Formula  Space group  Functional  Formation enthalpy [eV/atom]
K2LiTa3O9  P2/c  ML-r2SCAN meta-GGA  -2.9